* Ti6FeMg2 [P-62m, hexagonal]: ML-r2SCAN ε2 at 3 eV excluding the intraband (Drude) term 16
* CaLaBa2In4 [P3m1, trigonal]: ML-r2SCAN ε2 at 3 eV excluding the intraband (Drude) term 7.5
* Y2Pd2Ga3 [C2/m, monoclinic]: ML-r2SCAN ε2 at 3 eV excluding the intraband (Drude) term 9
* Ta2HfNi4Ge2O2 [Immm, orthorhombic]: ML-r2SCAN ε2 at 3 eV excluding the intraband (Drude) term 15
* Al3Ga9Ge8 [C2/m]: ML-r2SCAN ε2 at 3 eV excluding the intraband (Drude) term 25
* Hf4AlGeN2 [P-6m2, hexagonal]: ML-r2SCAN ε2 at 3 eV excluding the intraband (Drude) term 15
* Sr2LaCu3Si3AgAu4 [Pmc21]: ML-r2SCAN ε2 at 3 eV excluding the intraband (Drude) term 11
* Rh4SiO [Cmcm]: ML-r2SCAN ε2 at 3 eV excluding the intraband (Drude) term 14